Estimates, from a fitted model

# ML-estimated elastic constant C44 [GPa]; ML-estimated linear thermal expansivity [10⁻⁶/K]; ML-estimated incompressibility [GPa]; ML-estimated characteristic Debye temperature [K]
Yb3GdO6 [R-3] = 68, 7.9, 143, 380
Ti0.42V0.58 = 38.9, 8.7, 131, 300
TiSbP2 = 41.7, 11.0, 89, 390
Ti0.22V0.78 = 39.6, 8.8, 148, 340
Ta1.19Mn1.81 [P63/mmc] = 111, 11.5, 185, 360
Fe3Ga2(GeO4)3 = 75, 6.0, 172, 540
HoGa2Ni2C = 54, 10.8, 143, 320
LaHf2Pt3 = 52, 9.9, 150, 230
Tl2.88Ag0.12AsSe3 = 7.4, 23.1, 19.4, 110
LaTaFe11 = 75, 9.5, 127, 350
Ge2Ru [I4/mmm] = 95, 10.6, 169, 440
LiO3Br = 18.0, 43.2, 30.4, 320
GaFe3O0.01N0.99 = 130, 9.4, 236, 550
Fe0.38Te0.62 = 41.4, 16.9, 54, 250
Fe1.7Co0.3 = 107, 11.1, 160, 440
LaFeCo = 18.3, 11.1, 75, 200